A fitted model's guesses for real and hypothetical materials

Formula	Space group	Case	Theory	Migration barrier [eV]
Sc₂Ga₅AlO₁₂	P2₁, #4	Al vacancy (Vac_Al) diffusion, ion charge: 3, path: the easiest	ML-HSE06 on a learned potential's paths	2.18
TiTaMg₂	P4/mmm, #123	Mg vacancy (Vac_Mg) diffusion, path: the easiest	ML-r2SCAN on a learned potential's paths	0.46
Ta₈CoP₇	Fm3̄m, #225	P vacancy (Vac_P) diffusion, path: the easiest	ML-r2SCAN on a learned potential's paths	2.38
La₃YO₆	Ia3̄, #206	O vacancy (Vac_O) diffusion, ion charge: -2, path: the easiest	ML-r2SCAN on a learned potential's paths	0.77
In₄Ge	C2/m, #12	In vacancy (Vac_In) diffusion, path: the easiest	ML-r2SCAN on a learned potential's paths	0.16
Cs₂Ru(CaO)I₅·2H₂O	P2₁/c, #14	Cs vacancy (Vac_Cs) diffusion, ion charge: 1, path: the easiest	ML-r2SCAN on a learned potential's paths	0.49
NaBr·H₂O	Cmcm, #63	H vacancy (Vac_H) diffusion, ion charge: 1, path: the easiest	ML-r2SCAN on a learned potential's paths	0.26
CsCuGaF6	P321	Cs migration by the vacancy mechanism, charge: 1, path: the easiest	ML-r2SCAN+U on a learned potential's paths	0.75
Sc7HfC8	Fm-3m	C migration by the vacancy mechanism, path: the easiest	ML-r2SCAN on a learned potential's paths	1.95
Ba₂As₆O₁₁	P1̄, #2	Ba vacancy (Vac_Ba) diffusion, ion charge: 1, path: the easiest	ML-r2SCAN on a learned potential's paths	1.08
ZnSe	P63mc	Zn migration by the interstitial mechanism, charge: 2, path: the easiest	ML-r2SCAN+rVV10 on a learned potential's paths	0.46
WGe2	I4/mmm	Ge migration by the vacancy mechanism, path: the easiest	ML-r2SCAN on a learned potential's paths	0.55